Estimates, from a fitted model

Columns: ML-estimated bandgap [eV]; ML-estimated thermal conductivity [W m⁻¹ K⁻¹]
V3Zn2H17C4O12F2: 3.62, 1.2
KPrSe4: 1.64, 1.1
SnMnWO6: 2.33, 3.6
Sn2Sb2Te2Se3: 0.60, 0.54
NiSi0.4Ti0.6O3: 2.77, 3.6
Ca2MgN2 [I4/mmm]: 2.28, 5.1
BiScS3: 1.21, 1.1
Ta7Zn3O19: 3.94, 3.1
SmErW2O9: 3.94, 2.3
La8As2S15: 2.39, 1.0
MgPAsF12: 7.93, 1.5
K2SrGeS4: 3.76, 1.3
Ca0.998Bi0.002O: 6.65, 24
RbCa4F9: 10.84, 2.8
Na2ZnSi2S6: 3.72, 1.4
Bi4SiO8: 3.15, 1.1
Cs2Na0.98Hg0.02VCl6: 2.62, 0.8
Lu3TaO7: 4.40, 1.4
Ba2TbRe3RuO15: 1.39, 1.6
La0.98FeTe0.6O2.4: 1.19, 2.4
NiBaS3: 0.77, 1.4
Mg0.16Sc1.84O3: 6.12, 9
Bi0.7Sb1.3Se3: 0.91, 0.64
Na3MoBrO4: 4.46, 1.6